Surrogate-model predictions

1. orthorhombic ScGe<sub>2</sub>(001)/trigonal Ta<sub>2</sub>C(01-11) interface: surrogate r²SCAN+rVV10 work of separation 2.74 J/m²
2. Al(001)/NbSi<sub>2</sub>(0001) interface: surrogate r²SCAN+rVV10 (remark: this method has passed no lab check, and failed one on pairs that react) work of separation 2.83 J/m²
3. C2/m TaSb2(001) on I41md TaP(103): surrogate r²SCAN+rVV10 work of separation 2.73 J/m²
4. cubic LaPd<sub>3</sub>(100)/tetragonal TaO<sub>2</sub>(100) interface: surrogate r²SCAN+rVV10 work of separation 1.43 J/m²
5. cubic TaN(100)/marcasite-type NiSb<sub>2</sub>(010) interface: surrogate r²SCAN+rVV10 work of separation 1.5 J/m²
6. CsCl-type TiTc(100)/orthorhombic BaAg<sub>2</sub>(112) interface: surrogate r²SCAN+rVV10 work of separation 2.29 J/m²
7. GdFeO3-type SrRuO<sub>3</sub>(010)/B2 NdCd(110) interface: surrogate r²SCAN+rVV10 work of separation 3.95 J/m²
8. Pm-3n Nb3Ge(111) on R-3m As(0001): surrogate r²SCAN+rVV10 work of separation 2.79 J/m²
9. cubic YPt<sub>3</sub>(111)/D019 Ti<sub>3</sub>Al(0001) interface: surrogate r²SCAN+rVV10 work of separation 4.69 J/m²
10. tetragonal Ta<sub>2</sub>Ni(110)/B2 SmRh(111) interface: surrogate r²SCAN+rVV10 work of separation 4.48 J/m²
11. body-centered cubic Ta(110)/rhombohedral Bi<sub>2</sub>Te<sub>2</sub>S(0001) interface: surrogate r²SCAN+rVV10 (remark: this method failed a lab check: work of separation) work of separation 2.22 J/m²
12. rhombohedral Ba<sub>3</sub>Nb<sub>2</sub>O<sub>8</sub>(0001)/trigonal CaO<sub>2</sub>H<sub>2</sub>(0001) interface: surrogate r²SCAN+rVV10 work of separation 0.77 J/m²
13. cubic pyrochlore Ca<sub>2</sub>Ta<sub>2</sub>O<sub>7</sub>(100)/B1 CdO(100) interface: surrogate r²SCAN+rVV10 work of separation 0.92 J/m²
14. orthorhombic Sr<sub>2</sub>In<sub>2</sub>O<sub>5</sub>(100)/orthorhombic LaAsTe(101) interface: surrogate r²SCAN+rVV10 work of separation 1.38 J/m²
15. tetragonal YB<sub>4</sub>(001)/rhombohedral BaTiF<sub>6</sub>(01-12) interface: surrogate r²SCAN+rVV10 (remark: this method failed a lab check: work of separation) work of separation 1.42 J/m²
16. F-43m ZnTe(100) on I4/mmm Sr2TiO4(001): surrogate r²SCAN+rVV10 work of separation 0.68 J/m²
17. Au(001)/SrF<sub>2</sub>(110) interface: surrogate r²SCAN+rVV10 (remark: this method failed a lab check: a work of adhesion's change between two substrates) work of separation 0.52 J/m²
18. B2 NdCd(111)/cubic PbTe(111) interface: surrogate r²SCAN+rVV10 (remark: this method failed a lab check: work of separation) work of separation 1.71 J/m²
19. cubic Cu<sub>3</sub>Au(110)/rhombohedral Al<sub>6</sub>Ge<sub>5</sub>(10-11) interface: surrogate r²SCAN+rVV10 (remark: this method failed a lab check: work of separation) work of separation 2.38 J/m²
20. cubic AuZn(100)/tetragonal MoSi<sub>2</sub>(110) interface: surrogate r²SCAN+rVV10 work of separation 2.7 J/m²
21. orthorhombic ThS<sub>2</sub>(100)/tetragonal SmSF(001) interface: surrogate r²SCAN+rVV10 work of separation 0.77 J/m²
22. body-centered tetragonal Pa(101)/tetragonal Ba<sub>2</sub>HfS<sub>4</sub>(001) interface: surrogate r²SCAN+rVV10 (remark: this method failed a lab check: work of separation) work of separation 1.2 J/m²
23. Fm-3m NbN(100) on I4/mmm Hf3Te2(001): surrogate r²SCAN+rVV10 work of separation 0.83 J/m²
24. orthorhombic HfSi(210)/cubic Laves phase YRh<sub>2</sub>(100) interface: surrogate r²SCAN+rVV10 work of separation 3.8 J/m²